Rough figures, taken from calculations and perturbed at random.

Entry for the interface of ZnSSe (Se fraction 0.8125) with MgS, coherently strained to (001)-oriented GaAs: approximate HSE06 with spin–orbit coupling electron barrier from the first layer into the second = 0.7 eV.
The transition level below conduction band (+2/0) for a nearest-neighbor La_Al–C_O pair in α-aluminum(III) oxide (R-3c) (remark: the host may rearrange around C_O–La_Al(+2)), according to approximate HSE06, is about 4.3 eV.
Result for substitutional In on the Al or Ga site at the AlAs/GaAs(001) heterointerface (sheet concentration of 1.56×10¹⁴ atoms/cm²), approximate r2SCAN level, segregation energy (from the interior of GaAs): -0.03 eV.
In the case of a nearest-neighbor C_O–Be_Ga pair in monoclinic gallium sesquioxide (remark: Be_Ga–C_O(+5) has rearranged away from the named sites; Be_Ga–C_O(+5) may not be converged), the binding energy (positive if they attract) (Fermi level at mid-gap) from approximate HSE06 is 2.2 eV.
